{"compound": "yttrium silver oxide YAgO₂", "space_group": "Cm, #8", "method": "ML-DFT-r2SCAN", "ε∞ (r2SCAN)": 4.66}
{"compound": "erbium vanadium sulfide Er₂V₄S₁₁", "space_group": "C2, #5", "method": "ML-DFT-r2SCAN", "ε∞ (r2SCAN)": 10.1}
{"compound": "strontium magnesium tungsten oxide Sr₂MgWO₆", "space_group": "P2₁/c, #14", "method": "ML-DFT-r2SCAN", "clamped-ion dielectric permittivity ε(∞)": 4.05}
{"compound": "CuFeO₆Te", "space_group": "P4₂nm, #102", "method": "ML-r2SCAN+U and HSE06", "clamped-ion dielectric permittivity ε(∞)": 7.16}
{"compound": "As₂CaO₈Sn", "space_group": "C2/m, #12", "method": "ML-DFT-r2SCAN", "clamped-ion dielectric permittivity ε(∞)": 3.18}
{"compound": "yttrium titanium tantalum oxide YTiTaO₆", "space_group": "P3̄, #147", "method": "ML-DFT-r2SCAN", "clamped-ion dielectric permittivity ε(∞)": 4.68}
{"compound": "iron scandium fluoride FeScF₅", "space_group": "P2₁/c, #14", "method": "ML-r2SCAN+U and HSE06", "clamped-ion dielectric permittivity ε(∞)": 2.21}
{"compound": "Cu₇GaMg₃P₁₆Si₄", "space_group": "P1, #1", "method": "ML-DFT-r2SCAN", "ε∞ (r2SCAN)": 12.6}
{"compound": "Li18Co4Ni2O15", "space_group": "I4/mmm", "method": "ML-r2SCAN+U and HSE06", "clamped-ion dielectric permittivity ε(∞)": 3.49}
{"compound": "AlBBa₂O₇Si", "space_group": "Cm, #8", "method": "ML-DFT-r2SCAN", "clamped-ion dielectric permittivity ε(∞)": 2.96}
{"compound": "Lu2MnS4", "space_group": "Pnma", "method": "ML-DFT-HSE06", "clamped-ion dielectric permittivity ε(∞)": 5.44}
{"compound": "HgGa2Si6Se2", "space_group": "R-3m", "method": "ML-DFT-HSE06", "clamped-ion dielectric permittivity ε(∞)": 9.3}
{"compound": "CaMn₂O₁₂Si₄", "space_group": "P1, #1", "method": "ML-r2SCAN+U", "clamped-ion dielectric permittivity ε(∞)": 3.32}
{"compound": "AsInNaSb₃", "space_group": "Pnma, #62", "method": "ML-DFT-HSE06", "clamped-ion dielectric permittivity ε(∞)": 13.3}
{"compound": "stetindite (CeO₄Si)", "method": "ML-DFT-r2SCAN", "ε∞ (r2SCAN)": 5.11}
{"compound": "calcium cobalt selenide CaCo₂Se₃", "space_group": "P3m1, #156", "method": "ML-DFT-r2SCAN", "ε∞ (r2SCAN)": 9.1}
{"compound": "AgAlOTe", "space_group": "I2₁2₁2₁, #24", "method": "ML-DFT-r2SCAN", "ε∞ (r2SCAN)": 6.68}
{"compound": "GeLiO₅Sb", "space_group": "P1̄, #2", "method": "ML-DFT-HSE06", "clamped-ion dielectric permittivity ε(∞)": 3.34}
{"compound": "SrTi2TeO7", "space_group": "R3c", "method": "ML-DFT-r2SCAN", "clamped-ion dielectric permittivity ε(∞)": 5.21}
{"compound": "HgO₄₀Si₈Sr₂₃", "space_group": "P4, #75", "method": "ML-DFT-HSE06", "clamped-ion dielectric permittivity ε(∞)": 3.10}
{"compound": "SSeSn", "space_group": "P1̄, #2", "method": "ML-r2SCAN and r2SCAN+rVV10", "clamped-ion dielectric permittivity ε(∞)": 6.78}
{"compound": "ZnGeS2", "space_group": "Pm", "method": "ML-DFT-HSE06", "clamped-ion dielectric permittivity ε(∞)": 7.29}
{"compound": "Na₂Ni₃O₁₄P₄", "space_group": "P1̄, #2", "method": "ML-DFT-HSE06", "clamped-ion dielectric permittivity ε(∞)": 2.78}
{"compound": "zinc tin oxide ZnSn₃O₇", "space_group": "Cc, #9", "method": "ML-DFT-HSE06", "clamped-ion dielectric permittivity ε(∞)": 3.91}